Q: What does ML-r2SCAN+rVV10 give for Pm-3m Ti3AlC(110) on P21/m PbTi3O7(101) (remark: this method failed a lab check)?
A: The ideal work of separation (W_sep) is 3.26 J/m².

Task: estimate the ML-r2SCAN+rVV10 result for Bi3Ca21AsSe10S14 (Cmcm, No. 63).
Answer: direction-averaged phonon thermal conductivity of the isotopically pure crystal at 300 K from the Boltzmann transport equation with r2SCAN 3.7 W/mK

Task: estimate the ML-r²SCAN result for beryllium neodymium gallium oxide (BeNdGaO4) (P2/m, No. 10).
Answer: ε_∞ (r2SCAN) 3.92

Q: What does ML-r2SCAN with HSE06 band edges give for Ga incorporated on the Ge sublattice in AlGe8Sb (Pmn21, No. 31) (under the most favorable growth conditions for the defect) (remark: further charges may be stable)?
A: The energy of defect formation with the Fermi level at the gap centre is -0.10 eV.

Q: What does ML-r2SCAN with hybrid band edges give for the a-Si0.6Er0.4O1.8/4H-SiC interface (remark: a learned potential made the glass; this method failed a lab check; 4f levels left out)?
A: The barrier height for electrons going from 4H-SiC to Si0.6Er0.4O1.8 is 1.83 eV.

Task: estimate the ML-r2SCAN+rVV10 result for Ta3Te15IrPt5 (P-6m2, No. 187).
Answer: shear modulus of elasticity 21.8 GPa

Q: What does ML-r²SCAN give for amorphous In52Ti48 oxide (remark: a learned potential made the glass)?
A: The zero-frequency dielectric constant is 22.1.

Task: estimate the ML-r²SCAN result for the (210) face of aluminum nickel germanide (Al7Ni4Ge2) (Pm-3n, No. 223).
Answer: E_vac − E_F 4.40 eV

Task: estimate the ML-r2SCAN+rVV10 result for the TiSe2/monolayer MoSi2N4 junction.
Answer: unrelaxed work of adhesion 0.29 J/m²

Task: estimate the ML-r²SCAN result for the (B_Ti + Ti_B) defect complex in titanium boride (TiB2) (Fddd, No. 70) (charge: 0).
Answer: swap energy ΔE_swap for two nearby atoms 10.67 eV

Task: estimate the ML-r²SCAN result for Mg3In3As8Ir6 (C2/m, No. 12).
Answer: formation energy -0.38 eV atom⁻¹

Q: What does ML-r2SCAN, quasi-harmonic to first order give for copper gallium vanadium nitride (CuGa2VN4) (Pm, No. 6)?
A: The mean linear thermal expansion coefficient at 300 K from r2SCAN is 5.1 ppm/°C.

Q: What does ML-r²SCAN give for magnesium zinc sulfide (Mg2ZnS3) (P4/mbm, No. 127)?
A: The ε_∞ (r2SCAN) is 4.32.

Task: estimate the ML-r²SCAN result for the (10-12) surface of Mo2InN (P63/mmc).
Answer: E_vac − E_F 4.04 eV

Task: estimate the ML model of a learned potential result for amorphous Se-Si-Ga (4 at.% Si and 4 at.% Ga, balance Se).
Answer: mass density ρ_m 4.00 g/cc

Task: estimate the ML-HSE06 result for strontium rhodium oxide (Sr3Rh2O6) (P1, No. 1).
Answer: static dielectric constant 14.0